Estimated by a model fitted to DFT

formula  system  functional  remark  (3−/1−) charge transition level above the VBM [eV]
m-HfO₂  (Zr_{Hf} + As_{Hf}) complex  ML-predicted DFT-HSE06  shallow levels aren't counted  4.83